Calculated results with some random noise added

approximate HSE06 run on monoclinic HfO2, N_O-Ta_Hf pair finished: binding energy (positive if they attract) (between neutral defects) = 3.38 eV
approximate HSE06 run on c-In2O3, interstitial hydrogen beside fluorine replacing an oxygen atom finished: complex binding energy for total charge +2 = -0.28 eV
approximate HSE06 run on α-Al2O3, Mg on Al's site next to interstitial Cu (remark: Mg_Al–Cu_i can rearrange into a lower defect) finished: binding energy of the complex formed via Mg_Al(-1) + Cu_i(+2) → Mg_Al–Cu_i(+1) = 1.14 eV
approximate HSE06 run on baddeleyite (ZrO2), Ca on Zr's site next to a vacancy of O finished: energy lowering upon pairing, Ca_Zr(-2) + v_O(+1) → Ca_Zr–v_O(-1) = 1.21 eV